A fitted model's guesses for materials that may not exist (not simulated directly)

| crystal | space group | method | electron effective mass [m₀] |
|---|---|---|---|
| Cs<sub>2</sub>FrCa<sub>2</sub>F<sub>7</sub> | I4/mmm | ML-r2SCAN | 0.49 |
| LuZn<sub>3</sub>P<sub>3</sub> | P6<sub>3</sub>/mmc | ML-r2SCAN | 0.46 |
| Sr5InSe6 | P2/c | ML-r²SCAN+rVV10 | 4.7 |
| Sr<sub>3</sub>Ca<sub>9</sub>Ga<sub>2</sub>Fe<sub>6</sub>O<sub>24</sub> | P-1 | ML-r²SCAN+U | 14.3 |
| La<sub>3</sub>Hf<sub>3</sub>AgB<sub>2</sub>As<sub>4</sub>O<sub>24</sub> | P-1 | ML-r²SCAN+rVV10 | 0.71 |
| LaV(PO<sub>4</sub>)<sub>2</sub> | C2/m | ML-r²SCAN+U | 13.1 |
| La<sub>2</sub>YMgO<sub>5</sub>Cl | P2<sub>1</sub>/c | ML-r²SCAN+rVV10 | 2.16 |
| In<sub>4</sub>CuSi<sub>2</sub>AsP<sub>6</sub> | P1 | ML-r2SCAN | 0.150 |